Estimates for ideal, clean interfaces

When Pm-3m TmIn3(111) on Cmcm Zr3AlN(001) is calculated with ML-r2SCAN+rVV10, the work of separation is 2.55 J/m².
When the Mo3Ga(100) [Pm-3n]/V2AlC(0001) [P63/mmc] interface is calculated with ML-r2SCAN+rVV10, the work of separation is 5.16 J/m².
When I-4 Ni3P(101) on Pbcn FeAl3Si2(110) is calculated with ML-r2SCAN+rVV10, the work of separation is 3.56 J/m².
When Pm-3n V3Sb(111) on P4/mmm MnIr(110) is calculated with ML-r2SCAN+rVV10, the work of separation is 4.43 J/m².
When the NaBr(110) [Fm-3m]/CuGaS2(101) [I-42d] interface is calculated with ML-r2SCAN+rVV10, the work of separation is 0.48 J/m².
We ran ML-r2SCAN+rVV10 on the CoSi(111) [P213]/Cs(110) [Im-3m] interface and found that its work of separation is 1.32 J/m².
When the WP2(021) [Cmc21]/ZnSb(100) [Pbca] interface is calculated with ML-r2SCAN+rVV10 (remark: this method failed a lab check: work of separation), the work of separation is 0.92 J/m².
When the Ba2Nb5O9(001) [P4/mmm]/Fe(100) [Im-3m] interface is calculated with ML-r2SCAN+rVV10, the work of separation is 3.15 J/m².